Estimates from a network trained on simulations for possibly hypothetical materials (not first-principles results)

We ran an ML model of the study of a defect (r2SCAN+rVV10, against HSE06's band edges) on Al on Mg's site in MgTe (P3221) (remark: further charges may be stable) and found that its ΔE<sub>f</sub> of the defect at midgap under optimal growth conditions for its formation is 0.32 eV.

We ran an ML model of the study of a defect (r2SCAN, against HSE06's band edges) on calcium at the barium position in KBa<sub>2</sub>AlO<sub>6</sub> (P-31m) (remark: further charges may be stable) and found that its ΔE<sub>f</sub> of the defect at midgap under optimal growth conditions for its formation is 0.40 eV.

We ran ML-r2SCAN with HSE06 band edges on V on Y's site in Y3Ga5O12 (Ia-3d) (in the growth that favours it most) (remark: further charges may be stable) and found that its formation energy (E<sub>F</sub> = E<sub>g</sub>/2) is 1.42 eV.

We ran ML-r2SCAN with HSE06 band edges on Mg on La's site in LaTaO4 (P21/c) (in the growth that favours it most) (remark: further charges may be stable) and found that its formation energy (E<sub>F</sub> = E<sub>g</sub>/2) is 1.15 eV.

When La vacancy in La2WO6 (P42/mnm) (in the growth that favours it most) is calculated with ML-r2SCAN with HSE06 band edges (remark: further charges may be stable), the formation energy (E<sub>F</sub> = E<sub>g</sub>/2) is 1.78 eV.

We ran ML-r2SCAN+rVV10 with HSE06 band edges on interstitial hydrogen in ScInSe<sub>2</sub> (R3m) (in the growth that favours it most) (remark: further charges may be stable) and found that its formation energy (E<sub>F</sub> = E<sub>g</sub>/2) is 1.25 eV.

We ran ML-r2SCAN+rVV10 with HSE06 band edges on F on Se's site in ZrSe2 (P-3m1) (in the growth that favours it most) (remark: further charges may be stable) and found that its formation energy (E<sub>F</sub> = E<sub>g</sub>/2) is 0.45 eV.

We ran an ML model of the study of a defect (r2SCAN, against HSE06's band edges, with one trapped carrier's self-interaction removed) on interstitial hydrogen in ordered In<sub>1.5</sub>Ga<sub>0.5</sub>O<sub>3</sub> (Ia-3) (remark: further charges may be stable) and found that its ΔE<sub>f</sub> of the defect at midgap under optimal growth conditions for its formation is -0.36 eV.